Q: What does ML-r²SCAN+U give for Cu₂Mo₃O₈ [P6₃mc]?
A: The average linear thermal expansivity at room temperature is 6.9 10⁻⁶/K.

Q: What does ML-DFT (r2SCAN) give for a (010) slab of Rb₂Zn(SO₄)₂·6H₂O [P2₁/c] (from the bulk band edges)?
A: The ionization energy is 7.00 eV.

Task: estimate the ML-r²SCAN with HSE06 band edges result for a vacancy on the boron sublattice in C₇H₆BNO₃ [P2₁/c] (growth conditions most conducive to defect formation) (remark: further charges may be stable).
Answer: formation energy with the Fermi level at midgap 3.91 eV

Q: What does ML-r²SCAN+rVV10 give for a (131) slab of C₁₄H₁₆N₁₄Zn [C2/m]?
A: The E_surf is 0.18 J m⁻².

Q: What does an ML model of a learned potential give for melt-quenched amorphous 70.6TiO₂-22.5SiO₂-7La₂O₃ (mol%)?
A: The ρ_mass is 4.22 g/cm³.

Q: What does ML-DFT (r2SCAN) give for Os in Mo at 900 K?
A: The ΔG_seg at grain boundaries is -0.85 eV.

Task: estimate the ML-DFT (r2SCAN) result for a (101̄2) slab of SbZr [P6₃/mmc].
Answer: E_surf 1.12 J m⁻²

Q: What does ML-hybrid DFT (HSE06) give for Mg₆N₈SeW [Pm]?
A: The estimated energy gap is 3.88 eV.

Q: What does ML-r²SCAN+U+rVV10 give for Mn(O₂)(SO₄)·7H₂O [P1̄]?
A: The formation enthalpy is -1.21 eV atom⁻¹.

Task: estimate the ML-hybrid DFT (HSE06) result for Na₂S·5H₂O [Cmcm].
Answer: estimated energy gap 4.60 eV

Q: What does ML-r²SCAN+rVV10 with HSE06 band edges give for the orthorhombic perovskite-structured LaInO₃(010)/Ni(111) interface?
A: The electron barrier height is 1.99 eV.

Q: What does ML-r²SCAN+D4 give for a (101̄2) slab of Ac₂H₂IP [P3̄m1]?
A: The E_surf is 0.68 J m⁻².

Q: What does ML-RPBE give for the (11-20) surface of TaGa [R-3m]?
A: The Ead of H using RPBE is -0.63 eV.

Task: estimate the ML-hybrid DFT (HSE06) result for C₂₀H₁₃BrClN₃O [P1̄].
Answer: estimated energy gap 3.16 eV

Task: estimate the ML-DFT (r2SCAN) result for CsAs3O8 [Pnnm].
Answer: conduction-band effective mass 0.44 m_e

Task: estimate the ML-r²SCAN+rVV10 result for melt-quenched amorphous Ge₀.₆₁Ta₀.₂₁Y₀.₁₄Hf₀.₀₄O₁.₅₃₁N₀.₃₃₆ (remark: a learned potential made the glass).
Answer: E 89 GPa

Q: What does ML-r²SCAN with HSE06 band edges give for carbon at the oxygen position in Ca₄Ga₂O₇ [P2₁/c] (growth conditions most conducive to defect formation) (remark: further charges may be stable)?
A: The formation energy with the Fermi level at midgap is 3.67 eV.

Q: What does ML-r²SCAN+rVV10 give for a (101̄) slab of O₆Si₂Ti [P2₁/c]?
A: The E_surf is 1.12 J m⁻².

Q: What does ML-r²SCAN+rVV10 give for Nb(C₃H₆O)₂(SCV)₂ [P1̄]?
A: The conduction-band effective mass is 13.5 m_e.

Task: estimate the ML-DFT (r2SCAN) result for the Ge–Zn antisite pair in GeO₁₃W₃Zn₂ [P4₁22] (charge: 0).
Answer: E_f (close antisite pair) 0.87 eV

Q: What does ML-DFT (r2SCAN) give for a (123̄1) slab of InRbTi₂ [P6̄]?
A: The E_surf is 0.40 J m⁻².

Q: What does ML-HSE06 on a learned potential's paths give for V_{In} migration in Al₂In₄S₃Se₆ [P2₁] (ion charge: 3, path: the easiest)?
A: The migration barrier is 1.00 eV.

Task: estimate the ML-DFT (r2SCAN) result for NNbZr [Pmmn].
Answer: formation enthalpy -1.24 eV atom⁻¹

Q: What does ML-DFT (r2SCAN) give for the (001) surface of RaSeO3 [P21/m]?
A: The ionization energy is 5.59 eV.